Estimates, from a fitted model

ML-estimated band gap of Na2Ge2SnSe7 at 300 K: 2.38 electronvolts
Update: BaIn2GeS6 (R3) ML-estimated thermal conductivity κ is 1.19 W/(m K).
material=Na5Zn4Sn5H4S17N (I-4m2, #119), property=ML-estimated lattice parameter a, value=9.34 angstroms
Ag2S1.2Se2.8SiZn (room temperature) — ML-estimated band gap: 3.0 eV
Na4Zn2CuSi2Se9's ML-estimated melting point is 853 K.
The room-temperature ML-estimated Debye temperature in AgZnAs is 183 K.
Datasheet — Mg1.7Al0.3Si
ML-estimated linear thermal expansivity ........ 13.6 10⁻⁶ K⁻¹
In the case of KTl3TiTe4 (potassium thallium titanium telluride), the room-temperature ML-estimated band gap is 1.5 eV.
ML-estimated formation enthalpy (CaO2 (calcium oxide)): -2.25 eV per atom
Datasheet — H5C3O0.7S0.3N
ML-estimated Young's modulus ........ 18.6 gigapascals
K5LiFe4B4Se15 is characterized by a room-temperature ML-estimated bandgap of 1.42 eV.
In contrast, Sr3Fe3As3Cl2F9 has an ML-estimated compression modulus of 49.4 GPa.